Estimates, from a fitted model

# ML-estimated lattice component of the thermal conductivity [W/(m K)]; ML-estimated Debye temperature [K]; ML-estimated linear thermal expansion coefficient [10⁻⁶/K]; ML-estimated hardness [GPa]
Mg₂ZnAs₂ (magnesium zinc arsenide): 1.88, 326, 16.1, 2.8
Nb-Ga-Ru compound NbGaRu₂: 6.4, 441, 7.7, 9
Sr₅Al₁.₉₆Rh₀.₀₄Sb₆ (strontium aluminum rhodium antimonide): 0.93, 219, 15.0, 2.5
Nb-Fe-Al compound Nb₂FeAl: 16.3, 427, 9.2, 10
Mn₂P₂Se: 5.7, 360, 14.7, 5.3
Ta-Rh-Sn compound TaRhSn: 11.3, 310, 6.9, 7.4
YCrP3: 6.5, 455, 11.0, 7.2
GaGeTe3: 1.37, 181, 13.7, 1.6
InSiAgTe4: 1.08, 169, 9.6, 2.1
Ba₀.₉₂Mo₀.₁₂Fe₃.₈₈Sb₁₂.₀₄ (barium molybdenum iron antimonide): 1.81, 291, 13.5, 4.4
Ce4In21Pt10: 1.71, 216, 14.1, 3.8
Cd₂EuSr₂K₂As₄: 0.95, 211, 18.2, 2.4
YAgS₂ (yttrium silver sulfide): 1.23, 244, 11.1, 1.8
CeNiP₂ (cerium nickel phosphide): 5.9, 370, 13.2, 6.7
BiNiSeO: 1.95, 208, 15.7, 2.3
Zr₂Si₃Ni: 10.7, 519, 9.4, 11